Estimates, from a fitted model

compound | ML-estimated band gap [eV]
Te2ScAg, 0.79
Ca0.9Sn0.1S, 3.48
Sn0.15Te0.22Pb0.85Se0.78, 0.11
AlSiB6, 1.60
CoC6N8H10Br2Cl2, 3.51
Cd0.4Cu0.6Cr2S4 (Fd-3m), 1.30
Lu0.1Tb0.9VO4, 3.59
Y2TlFe3O8, 1.75
CeP5, 0.44
Sb0.2Bi0.8SeI (Pnma), 1.35
Sr2SmInTe5, 1.40
Si6C, 0.91
Sr1.5Ca1.5AlSb3, 0.82
Ca2Eu2NiP2O11, 2.75
CsGd2Li3Te5, 1.70
Si3AgAs2, 0.91
Mo0.56W0.44S2, 2.00
CdBaGe2As4, 0.96
BaHgSe1.94S0.06, 1.56
MgHg2Br6, 3.23
Na2Tl2SnS4 (Ibam), 2.28
Cs0.01K0.99LaS2, 3.82
LaSiSe4Ag, 2.45
Cs6K4BeP4, 1.19